junction between BiScO3 and BaxCa1−xSnO3 (x = 0.5) (substrate: PbSnO3(001)) by an ML model of a dielectric-dependent hybrid + SOC (remark: this method failed a lab check) -> conduction band offset Ec(second layer) − Ec(first layer) -0.97 eV
trigonal Ge2As2Te5(0001) grown on rhombohedral TeO3(0001) by ML-r²SCAN+rVV10 with HSE06 band edges -> valence band offset Ev(film) − Ev(substrate) 2.88 eV
In3FeRh2 (P63/mmc) by ML-r2SCAN -> formation energy -0.22 eV atom⁻¹
Fe3ScO6 (R-3), (11-20)-oriented surface by an ML model of the study of adsorption in HSE06 (starting from r²SCAN's structures) -> ΔE_ads(OH) at the HSE06 level 0.77 eV